Predictions of a model fitted to DFT for possibly hypothetical materials

Ru [P6₃/mmc], dilute Na solute | ML-r2SCAN | solution energy E_sol (elemental solute reference) 3.3 eV
a-Si–In–Ga–O (18.2 at.% Si, 14.9 at.% In, 3.3 at.% Ga and 63.6 at.% O) | ML-r2SCAN (remark: a learned potential made the glass) | zero-frequency dielectric constant 9